Machine-learning estimates, not calculations

Calculations on P63/mmc Ti2AlC(0001) on Cmcm VB(010) with ML-estimated r2SCAN+rVV10 yield a work of separation W_sep of 5.37 J m⁻².

Calculations on cubic Rh(111) deposited on hexagonal WSe₂(0001) with ML-estimated r2SCAN+rVV10 (remark: this method failed a lab check: work of separation) yield a work of separation W_sep of 1.26 J m⁻².